Zr8Bi in Cmcm, (130) surface / ML-r²SCAN / half the trace of the surface stress tensor (tensile positive) 1.8 N/m
AgCd₂AlSe₄ in I4̄2m, No. 121, (001) face / ML-r2SCAN+rVV10 / half the trace of the surface stress tensor (tensile positive) 0.1 N/m
Sc₄As₂S₃ in P1̄, No. 2, (010) face / ML-r2SCAN+rVV10 / half the trace of the surface stress tensor (tensile positive) 1.0 N/m
Ta₈NbGeIrAu₂ in Pnma, No. 62, (101) face / ML-r²SCAN / half the trace of the surface stress tensor (tensile positive) 2.3 N/m